Estimated by a model fitted to DFT

Within estimated r²SCAN+rVV10, the AcH2(111) [Fm-3m]/V2GaC(0001) [P63/mmc] interface is found to have an ideal work of separation (W_sep) of 2.28 J m⁻².

Within estimated r²SCAN+rVV10, the LaPd3(110) [Pm-3m]/V3Sb(110) [Pm-3n] interface is found to have an ideal work of separation (W_sep) of 4.2 J m⁻².

a film of Pt(111) on Ni2Si(101) was studied in estimated r²SCAN+rVV10 (remark: this method has passed no lab check, and failed one on pairs that react), where its separation work equals 4.2 J m⁻².

Within estimated r²SCAN+rVV10, the NbC(100) [Fm-3m]/BaH2(001) [Pnma] interface (remark: this method failed a lab check: work of separation) is found to have an ideal work of separation (W_sep) of 0.71 J m⁻².

Within estimated r²SCAN+rVV10, the ZnS(10-10) [P63mc]/Xe(111) [Fm-3m] interface is found to have an ideal work of separation (W_sep) of 0.18 J m⁻².

the LaRu2(100) [Fd-3m]/Co2MnAl(100) [Fm-3m] interface was studied in estimated r²SCAN+rVV10, where its ideal work of separation (W_sep) equals 4.14 J m⁻².

Within estimated r²SCAN+rVV10, the Mg(0001) [P63/mmc]/Ni3C(01-12) [R-3c] interface is found to have an ideal work of separation (W_sep) of 2.89 J m⁻².

Within estimated r²SCAN+rVV10, a film of Au(001) on B-terminated ZrB2(0001) (remark: this method has passed no lab check, and failed one on pairs that react) is found to have a separation work of 3.06 J m⁻².

Within estimated r²SCAN+rVV10, Fm-3m Pd(111) on Pm-3m VIr3(111) is found to have an ideal work of separation (W_sep) of 4.88 J m⁻².

Within estimated r²SCAN+rVV10, the CuCl(110) [F-43m]/CaGe2O5(10-1) [P-1] interface is found to have an ideal work of separation (W_sep) of 0.77 J m⁻².

Within estimated r²SCAN+rVV10, the PdHg(101) [P4/mmm]/La10Si8O3(10-10) [P6/mmm] interface is found to have an ideal work of separation (W_sep) of 2.14 J m⁻².

P4/ncc Sr3SiO5(100) on P4/nmm LiOH(001) was studied in estimated r²SCAN+rVV10, where its ideal work of separation (W_sep) equals 0.72 J m⁻².

Within estimated r²SCAN+rVV10, the CuS2(100) [Pa-3]/ZrSi(010) [Cmcm] interface is found to have an ideal work of separation (W_sep) of 1.66 J m⁻².

the Ir(100) [Fm-3m]/CaMoO4(101) [I41/a] interface was studied in estimated r²SCAN+rVV10 (remark: this method failed a lab check: work of separation), where its ideal work of separation (W_sep) equals 0.93 J m⁻².

Within estimated r²SCAN+rVV10, the LaRu2(100) [Fd-3m]/ScNiBi(100) [F-43m] interface (remark: this method failed a lab check: work of separation) is found to have an ideal work of separation (W_sep) of 2.51 J m⁻².

Within estimated r²SCAN+rVV10, P63/mmc La(0001) on R-3m Sb(0001) is found to have an ideal work of separation (W_sep) of 1.36 J m⁻².

Within estimated r²SCAN+rVV10, Fd-3m TiW(111) [bcc (111)] on Fm-3m InTe(111) is found to have an ideal work of separation (W_sep) of 3.33 J m⁻².

Within estimated r²SCAN+rVV10, the MoSi2(001) [I4/mmm]/AuZn(111) [Pm-3m] interface is found to have an ideal work of separation (W_sep) of 2.36 J m⁻².

Within estimated r²SCAN+rVV10, Fm-3m Pt(111) on P63/mmc MnAs(10-11) is found to have an ideal work of separation (W_sep) of 3.21 J m⁻².

the YPt3(100) [Pm-3m]/InGaAs2(112) [P-4m2] [zincblende (110)] interface was studied in estimated r²SCAN+rVV10 (remark: this method failed a lab check: work of separation), where its ideal work of separation (W_sep) equals 2.92 J m⁻².

the CuRhO2(10-14) [R-3m]/InSb(110) [F-43m] interface was studied in estimated r²SCAN+rVV10, where its ideal work of separation (W_sep) equals 1.73 J m⁻².

R3m MoS2(0001) on P-4m2 InGaP2(100) [zincblende (110)] was studied in estimated r²SCAN+rVV10, where its ideal work of separation (W_sep) equals 0.29 J m⁻².

Within estimated r²SCAN+rVV10, the TaS2(0001) [P63/mmc]/Zn2V2O7(110) [C2/m] interface (remark: this method failed a lab check: work of separation) is found to have an ideal work of separation (W_sep) of 0.27 J m⁻².

Within estimated r²SCAN+rVV10, the Zr5Al3C(10-10) [P63/mcm]/ScF3(110) [Pm-3m] interface (remark: this method failed a lab check: work of separation) is found to have an ideal work of separation (W_sep) of 0.89 J m⁻².